# Properties predicted by machine learning for real and hypothetical materials (not first-principles results)

Re$_{3}$I$_{5}$Cl$_{4}$ (P4$_{2}$/m)
functional: ML-r2SCANh
static dielectric constant κ: 6.16

amorphous Zr88Si12 oxynitride with 20% N
functional: ML-r2SCAN+rVV10
remark: a learned potential made the glass
Young modulus: 139 GPa

P6$_{3}$/m silicon nitride (11-20)/P3$_{1}$21 tellurium(10-10) stack, fit 2
functional: ML-r2SCAN+rVV10 with HSE06 band edges
valence-band offset (Si$_{3}$N$_{4}$ minus Te): -2.23 eV

Na3PoN7 (Cm)
functional: ML-r2SCAN
effective mass of electrons: 1.09 m0

RbIn4As3S2 (P-4m2)
functional: ML-r2SCAN+rVV10
hole mass: 0.58 m0

Y$_{2}$ZrO$_{5}$ (Cmcm), Zr interstitial ($\mathrm{Zr_{i}}$)
functional: ML-r2SCAN with HSE06 band edges
remark: further charges may be stable
(1+/0) donor level above the valence band: 4.87 eV

P-4m2 InGaAs$_{2}$(100) [zincblende (110)]/P-4m2 YInAs$_{2}$(100) [zincblende (110)] stack
functional: ML-r2SCAN+rVV10 with HSE06 band edges
valence-band offset (InGaAs$_{2}$ minus YInAs$_{2}$): 0.13 eV

a-Si$_{0.61}$Mg$_{0.39}$O$_{0.805}$N$_{0.537}$
functional: ML-r2SCAN with HSE06's shift
remark: a learned potential made the glass; this method failed a lab check
estimated Tauc bandgap E$_{g}$: 5.06 eV

LiPrS2 (R-3m)
functional: ML-r2SCAN+rVV10
remark: without LO-TO splitting
top zone-centre optical mode: 304 cm^-1

Zn(0001) on Y2Si2O7(111) (thortveitite structure)
functional: ML-r2SCAN+rVV10 with HSE06 band edges
n-type Schottky barrier height: 2.44 eV

strontium hafnate/calcium zirconate heterostructure, strained to CaSnO$_{3}$ (001)
functional: an ML model of a dielectric-dependent hybrid + SOC
remark: this method failed a lab check
valence-band offset (SrHfO$_{3}$ minus CaZrO$_{3}$): -0.03 eV

In$_{2}$AlAsP$_{2}$ (Cmc2$_{1}$)
functional: ML-r2SCAN+rVV10
remark: without LO-TO splitting
top zone-centre optical mode: 408 cm^-1

Sr3InC (Pm-3m), (210) surface
functional: ML-r2SCAN+rVV10
WF: 2.65 eV

Ca$_{2}$RhIrZn (Pmmn), (001) face
functional: ML-r2SCAN
surface energy: 0.80 J m⁻²

YTa$_{2}$Pd$_{9}$ (P31m)
functional: ML-r2SCAN
estimated energy band gap: 0.00 eV

a-(ZrO$_{2}$)$_{0.837}$(Bi$_{2}$O$_{3}$)$_{0.163}$
functional: ML-r2SCAN+rVV10
remark: a learned potential made the glass
density ρ: 6.46 g/cm³

AgBeInTe$_{3}$ (C222$_{1}$), carriers: holes
functional: ML-HSE06 with spin-orbit coupling where it matters, averaged at 300 K, over all directions
avg. m$_{h}$* at the HSE06 level: 0.45 m0

K3NbO4 (P21)
functional: ML-HSE06
estimated energy band gap: 5.38 eV

Al$_{3}$B (P-3), (0001) face
functional: ML-r2SCAN
WF: 4.15 eV

Pm-3m NiAl(110) on Fm-3m Rb2Te(111)
functional: ML-r2SCAN+rVV10
remark: this method failed a lab check
W$_{sep}$: 0.38 J m⁻²

Sr$_{2}$InSn (P2$_{1}$/m)
functional: ML-r2SCAN
ω$_{p}$: 2.12 eV

BeSiN$_{2}$ (Pmc2$_{1}$), interstitial Li atom ($\mathrm{Li_{i}}$)
functional: an ML model of the study of a defect (r2SCAN, against HSE06's band edges)
remark: further charges may be stable
ΔE$_{f}$ of the defect at midgap under optimal growth conditions for its formation: 2.36 eV

Ca$_{2}$In$_{11}$Ga$_{2}$Pd$_{4}$Pb$_{10}$ (Pmm2)
functional: ML-r2SCAN
ΔH$_{f}$: -0.26 eV per atom

double-layer Li$_{2}$WS$_{4}$
functional: ML-r2SCAN+rVV10
remark: this method failed a lab check
work of separation W$_{sep}$: 0.179 J m⁻²

Cmcm Gd3NbO7(010) on Pnma LaYO3(001)
functional: ML-r2SCAN+rVV10 with HSE06 band edges
remark: 4f levels left out
valence-band offset (Gd$_{3}$NbO$_{7}$ minus LaYO$_{3}$): 0.48 eV

Fm-3m CaF2(111) on P-3m1 BaMg2Sb2(0001)
functional: ML-r2SCAN+rVV10 with HSE06 band edges
valence-band offset (CaF$_{2}$ minus BaMg$_{2}$Sb$_{2}$): -6.44 eV

Sc$_{3}$ClO$_{5}$ (Cmcm), O-site Na (NaO)
functional: ML-DD-RSH-CAM
remark: further charges may be stable
(1+/0) donor level above the valence band: 4.58 eV

LiNbO$_{2}$F$_{2}$ (P-1)
functional: ML-r2SCAN
static dielectric constant κ: 13.1

RbPb$_{2}$Nb$_{3}$O$_{10}$ (P4/mmm)
functional: ML-r2SCAN+U
effective mass of electrons: 0.47 m0

LiInW2O8 (P2/c)
functional: ML-r2SCAN
static dielectric constant κ: 15.4

GaV$_{4}$Te$_{8}$ (F-43m)
functional: ML-HSE06
estimated energy band gap: 0.12 eV

Ca3Au on Ga2AsP(110)
functional: ML-r2SCAN with HSE06 band edges
remark: this method failed a lab check
n-type Schottky barrier height: 0.93 eV